Surrogate-model predictions

According to estimated HSE06, the Ge-on-Si substitution as a nearest neighbour of Ge occupying one Si site in 3C-SiC has an association energy for Ge_Si(0) + Ge_Si(0) → Ge_Si–Ge_Si(0) of -0.06 eV.

According to ML-estimated HSE06, Sn in place of one Ge atom paired with a missing Ge atom in alpha-quartz GeO2 (space group P3121) has a binding energy (positive if they attract) (between neutral defects) of 0.93 eV.

At the ML-HSE06 level, chlorine in place of one oxygen atom next to a Be_i interstitial in HfSiO4 (space group I41/amd) shows an equilibrium binding energy at the valence band's top of -0.68 eV.

At the ML-HSE06 level, interstitial Fe next to interstitial K in α-quartz SiO2 shows a binding energy (positive if they attract) (between neutral defects) of 1.26 eV.

According to surrogate HSE06, a complex of an indium atom occupying a hafnium site and niobium substituting for hafnium in monoclinic HfO2 (space group P21/c) has a E_B (neutral) of 3.52 eV.

At the ML-predicted HSE06 level, a complex of substitutional Si on the La site and one Sr atom in place of a host La atom at nearest-neighbour separation in rhombohedral LaAlO3 (space group R-3c) shows a binding energy in the neutral charge state of 4.82 eV.

At the surrogate HSE06 level, the nearest-neighbour pair of one F atom in place of a host O atom and Te on the O sublattice in β-Ga2O3 shows a binding energy evaluated at the host's own trapped hole's level of -0.87 eV.

According to estimated HSE06, the C_In-Cl_O pair in bixbyite In2O3 has a binding energy with the Fermi level at the conduction band's bottom of 0.87 eV.

According to surrogate HSE06, a nearest-neighbor pair of a hydrogen interstitial and carbon substituting for oxygen in ZrSiO4 (space group I41/amd) has an energy lowering upon pairing, C_O(+6) + H_i(+1) → C_O–H_i(+7) of -1.55 eV.

At the ML-HSE06 level, the As_Ga-Sc_Ga pair in zinc-blende GaAs (space group F-43m) shows a complex binding energy for total charge 0 of 0.12 eV.

At the estimated HSE06 level, substitutional Sn on the Al site with C substituting for Al as its nearest neighbour in sapphire (Al2O3) shows a pair binding energy at total charge +1 of 0.74 eV.

According to estimated HSE06, the Sn_Ga-Co_i pair in wurtzite GaN has a binding energy (positive if they attract) (Sn_Ga(+1) + Co_i(+1) + 2 e⁻ → Sn_Ga–Co_i(0)) of -0.2 eV.

At the surrogate HSE06 level, bromine in place of one selenium atom next to magnesium in place of one tungsten atom in 2H-WSe2 (space group P63/mmc) shows an energy lowering upon pairing, Br_Se(+1) + Mg_W(0) → Br_Se–Mg_W(+1) of 0.77 eV.

According to ML-estimated HSE06, the I_P-Se_P complex in zinc-blende InP has a binding energy (Fermi level at the valence band's top) of -0.57 eV.

At the surrogate HSE06 level, W substituting for Hf paired with the P_Hf substitutional defect at nearest-neighbour distance in HfZrO4 (space group Pc) (an ordered alloy) shows a binding energy (positive if they attract) (P_Hf(-3) + W_Hf(-2) → P_Hf–W_Hf(-5)) of -0.11 eV.

According to surrogate HSE06, substitutional Zn on the Ca site in the first coordination shell of Re on the Ca sublattice in fluorite CaF2 has a defect-pair binding energy for Re_Ca(+3) + Zn_Ca(0) → Re_Ca–Zn_Ca(+3) of 0.42 eV.